Estimates, from a fitted model

For each compound: ML-estimated linear expansion coefficient [10⁻⁶/K]; ML-estimated thermal conductivity κ [W/(m K)]; ML-estimated bulk modulus [GPa]; ML-estimated Debye temperature θ_D [kelvins]
RbGaTe2 28.3, 1.16, 18, 146
NaAs4O6Cl 23.4, 2.29, 26, 271
lead cadmium telluride Pb0.72Cd0.28Te 19.7, 0.74, 38, 161
Mo0.9V0.1 intermetallic 5.9, 111, 260, 446
CsBaI3 39.4, 0.56, 13, 113
cadmium rhenium sulfide Cd2Re2S7 7.2, 2.93, 66, 250
Sr0.5973Ba0.3982Pr0.003TiO3 10.1, 4.22, 150, 472
B5F21Sm2 16.7, 2.49, 31, 306
cesium sodium holmium fluoride Cs2NaHoF6 31.1, 1.12, 36, 251
barium molybdenum oxide Ba2MoO5 13.6, 1.64, 64, 313
CoIO4 18.5, 2.09, 46, 285
titanium thallium carbide Ti2TlC 9.5, 41.1, 140, 433
Ge3As0.7P0.3O4F3 21.3, 1.62, 14, 225
Ni0.21Pd0.79 intermetallic 13.3, 78, 190, 302
nickel nitride Ni3N2 12.2, 28.5, 200, 458
Ir0.71Ru0.29 intermetallic 6.4, 120, 340, 449
LaHO2 12.0, 4.01, 78, 341
barium lanthanum tantalum oxide Ba2LaTaO6 (space group Fm-3m, No. 225) 6.8, 1.78, 130, 325
Na1.6Cs0.4O2 29.9, 1.55, 45, 357
titanium zirconium carbide Ti0.99Zr0.01C0.91 8.2, 41.4, 240, 925
Au6S5 15.4, 2.40, 34, 130
aluminum zinc copper oxide Al2Zn0.81Cu0.19O4 7.0, 9.0, 200, 729
KTm2CoCl2O4 14.6, 2.86, 57, 277
Co0.79Ba0.21O 12.3, 3.00, 90, 335
lithium sodium indium oxide Li0.96Na0.04InO2 (space group Pna21, No. 33) 14.5, 6.3, 90, 446
copper oxide CuO12 28.6, 2.63, 11, 260
beryllium aluminum arsenide Be9AlAs7 10.2, 12.8, 80, 478
Ti2CSe (space group P63/mmc, No. 194) 10.4, 21.6, 170, 619
potassium boride KB 27.9, 18.2, 17, 263
cadmium magnesium germanide Cd1.17Mg0.08Ge 18.3, 7.4, 57, 218
SCo2O6 10.6, 5.5, 77, 414
N1.4P0.6TeO7 20.7, 1.98, 23, 271